About these data: all values are estimated by a machine-learned model of the named method and are neither calculated nor measured. Some random noise has been added.

We report the ML-estimated r²SCAN energy of segregation (dopant at the optimal interface site minus dopant in the semiconductor) for the Bi (arsenic type)/Si(100) heterointerface hosting an interstitial Ta atom (remark: an idealized interface) as -0.16 eV.
For the Au–C complex (Au_i–C_i) in corundum (Al2O3), ML-estimated HSE gives the binding energy (positive if they attract) (between neutral defects) as 1.9 eV.
The ML-estimated HSE number for the pairing energy (positive if bound) for neutral pair from neutral constituents of platinum substituting for strontium next to a strontium vacancy in tetragonal O3SrTi (I4/mcm) is 2.78 eV.
Result for an adsorbed Ag atom next to substitutional Sb on the S site in ML MoS2, ML-estimated HSE level, binding energy (neutral pair relative to its separate neutral parts, positive if bound): 1.4 eV.
Checked the ML-estimated HSE association energy for neutral defects (energy released on pairing) for Br on Ge's site next to interstitial Li in zinc-blende SiGe (F-43m, an ordered alloy) and got about 1.1 eV.
We consider HfN on Si(110) with the Na_i defect at the interface (remark: an idealized interface), for which the ML-estimated r²SCAN energy of segregation (dopant at the optimal interface site minus dopant in the semiconductor) is -0.5 eV.
System: Sn on Si(111) with the Al_i defect at the interface (remark: an idealized interface); functional: ML-estimated r²SCAN; best-site segregation energy (interface minus semiconductor interior): about -1.9 eV.
The pair binding energy (positive = bound) for neutral defects for interstitial sulfur adjacent to a chromium interstitial in tungstenite (WS2) (P63/mmc), according to ML-estimated HSE, is 2.08 eV.
The ML-estimated r²SCAN result for the interfacial segregation energy of an interface between Cu and Si(110) containing B on the Si sublattice (remark: an idealized interface) is -0.8 eV.
For a film of Ir(111) on Al-terminated Ti3AlC2(0001) with H impurities at 3.5e14 cm⁻² at the interface (remark: not checked against measurements), we find the ML-estimated r²SCAN relaxed work of separation (impurity left on the energetically preferred surface) to be about 3.7 J/m².
The ML-estimated r²SCAN number for the bulk-to-interface segregation energy of a substitutional Te atom at the boundary between Si(100) and a film of TiGa3 (remark: an idealized interface) is -1.7 eV.
